Estimates for ideal, clean interfaces

rhombohedral Zr₃O (0001)/monoclinic MoO₂ (010) stack | surrogate r2SCAN+rVV10 | work of interfacial separation: 4.33 J m⁻²
cubic TiRu (110)/tetragonal MgF₂ (110) stack | surrogate r2SCAN+rVV10 (remark: this method failed a lab check: work of separation) | work of interfacial separation: 0.94 J m⁻²
P63/mmc Ti2AlN(0001) on I4/mmm Hf3Te2(001) | surrogate r2SCAN+rVV10 | work of interfacial separation: 2.13 J m⁻²
Cmcm BaPd(010) on R-3m NaErS2(0001) | surrogate r2SCAN+rVV10 (remark: this method failed a lab check: work of separation) | work of interfacial separation: 0.8 J m⁻²
orthorhombic Ba₂ZnBi₂ (010)/cubic NaH (100) stack | surrogate r2SCAN+rVV10 | work of interfacial separation: 0.39 J m⁻²
Al (001) on top of NaCl (110) | surrogate r2SCAN+rVV10 (remark: this method failed a lab check: a work of adhesion's change between two substrates) | work of separation (WoS): 0.33 J m⁻²
rhombohedral Bi (011̄2)/cubic Cu₃NbS₄ (110) stack | surrogate r2SCAN+rVV10 (remark: this method failed a lab check: work of separation) | work of interfacial separation: 0.52 J m⁻²
cubic Pb (100)/hexagonal C (0001) stack | surrogate r2SCAN+rVV10 | work of interfacial separation: 0.37 J m⁻²
P4/mbm Hf3Si2(100) on P42/mnm MnF2(100) | surrogate r2SCAN+rVV10 (remark: this method failed a lab check: work of separation) | work of interfacial separation: 2.18 J m⁻²
Hf (0001) on top of PtSi (011) | surrogate r2SCAN+rVV10 (remark: this method has passed no lab check, and failed one on pairs that react) | work of separation (WoS): 3.8 J m⁻²
orthorhombic SrSi₆N₈ (100)/cubic SrTe (100) stack | surrogate r2SCAN+rVV10 | work of interfacial separation: 1.29 J m⁻²
cubic ScPd₃ (110)/tetragonal BaCu₂O₂ (001) stack | surrogate r2SCAN+rVV10 (remark: this method failed a lab check: work of separation) | work of interfacial separation: 2.41 J m⁻²
tetragonal FeNi (001)/cubic C (111) stack | surrogate r2SCAN+rVV10 (remark: this method failed a lab check: work of separation) | work of interfacial separation: 4.92 J m⁻²
tetragonal CuInTe₂ (110)/orthorhombic BaCeO₃ (001) stack | surrogate r2SCAN+rVV10 | work of interfacial separation: 1.04 J m⁻²
cubic ZnAl₂O₄ (100)/cubic Ge (100) stack | surrogate r2SCAN+rVV10 | work of interfacial separation: 1.83 J m⁻²
orthorhombic Fe₃Al₂Si₄ (001)/tetragonal Ti₂N (110) stack | surrogate r2SCAN+rVV10 | work of interfacial separation: 4.69 J m⁻²